Machine-learning estimates, not calculations

Calculations on P21/c MoO2(010) on Fm-3m Ir(111) with ML-predicted r²SCAN+rVV10 yield a work of separation of 2.3 J/m².
Calculations on tetragonal MoO₂(100) grown on Nb₆C₅(021) with ML-predicted r²SCAN+rVV10 yield a work of separation of 2.3 J/m².
Calculations on a Rh(111) coating on Zr-ended Zr₂SnC(0001) with ML-predicted r²SCAN+rVV10 (remark: this method has passed no lab check, and failed one on pairs that react) yield a work of separation of 5.4 J/m².
With ML-predicted r²SCAN+rVV10, we obtain for TiSi₂(010) [Cmcm] grown on In₂Ge₂O₇(111) (remark: this method failed a lab check: work of separation) a work of separation of 2.4 J/m².